# Values estimated by a neural network for known or invented materials

With an ML model of the study of adsorption in HSE06 (starting from r²SCAN's structures), we obtain for the Al<sub>3</sub>RhV<sub>12</sub>(3 0 1) surface in Pmmm an adsorption energy of H by HSE06 of -1.20 eV.
With ML-r²SCAN+rVV10, we obtain for amorphous Sb51Zn39B10 oxide (remark: a learned potential made the glass) a Young's modulus of 90 GPa.
With ML-r2SCAN meta-GGA, we obtain for In17NbMo2PuO36 in P1 a shear modulus of 60 GPa.
Calculations on the (1 1 0) facet of molybdenum sodium scandium sulfide (MoNaSc2S4) in #82 with ML-r²SCAN+rVV10 yield a surface energy of 0.68 J/m2.